Machine-learning estimates, not calculations

According to surrogate r2SCAN+rVV10, LaCuO₂(011̄2) [R3̄m]/Pr₂O₂Te(101) [I4/mmm] has a work of separation per unit area of 0.88 J/m2. At the surrogate r2SCAN+rVV10 level, Si₃N₄(0001) (α-silicon nitride type) covered by Pd(111) (remark: this method failed its lab check) shows an interface separation energy of 1.99 J/m2. According to surrogate r2SCAN+rVV10, NdSb(100) [Fm3̄m]/HfO₂(001) [P4₂/nmc] (remark: this method failed a lab check: work of separation) has a work of separation per unit area of 0.87 J/m2. At the surrogate r2SCAN+rVV10 level, R-3c TeO3(01-12) on Fm-3m BaTe(100) shows a work of separation per unit area of 2.01 J/m2. According to surrogate r2SCAN+rVV10, Au(110) [Fm3̄m]/LaCuO₂(112̄0) [R3̄m] (remark: this method failed a lab check: work of separation) has a work of separation per unit area of 1.01 J/m2. According to surrogate r2SCAN+rVV10, SrSn₂As₂(0001) [R3̄m]/SrGa₄O₇(110) [C2/c] (remark: this method failed a lab check: work of separation) has a work of separation per unit area of 0.63 J/m2. According to surrogate r2SCAN+rVV10, MoO₂(001) [P4₂/mnm]/CuTe(001) [Pmmn] has a work of separation per unit area of 0.74 J/m2. According to surrogate r2SCAN+rVV10, Ru₇B₃(0001) [P6₃mc]/YMg(100) [Pm3̄m] has a work of separation per unit area of 4.03 J/m2. According to surrogate r2SCAN+rVV10, Ti₅Si₃(101̄0) [P6₃/mcm]/Sr₂SnS₄(010) [Ama2] (remark: this method failed a lab check: work of separation) has a work of separation per unit area of 2.8 J/m2. At the surrogate r2SCAN+rVV10 level, Fm-3m Ir(110) on Pnma CoB(210) shows a work of separation per unit area of 4.8 J/m2. At the surrogate r2SCAN+rVV10 level, Im-3m V(100) on Pnma FeB(110) shows a work of separation per unit area of 5.06 J/m2. At the surrogate r2SCAN+rVV10 level, tugarinovite-structured WO₂(100) covered by Cu₃Au(111) (remark: this method has passed no lab check, and failed one on pairs that react) shows an interface separation energy of 1.47 J/m2. According to surrogate r2SCAN+rVV10, KHoS₂(101̄4) [R3̄m]/K₂O(111) [Fm3̄m] has a work of separation per unit area of 0.57 J/m2. According to surrogate r2SCAN+rVV10, CdBr₂(0001) [P6₃mc]/BaCu₂Se₂(101) [Pnma] has a work of separation per unit area of 0.36 J/m2. According to surrogate r2SCAN+rVV10, Ag₂BaGeS₄(100) [I4̄2m]/Sr₄As₂O(110) [I4/mmm] has a work of separation per unit area of 0.59 J/m2. According to surrogate r2SCAN+rVV10, Pm-3m BaMoO3(100) on Cmce Ga(111) has a work of separation per unit area of 1.45 J/m2.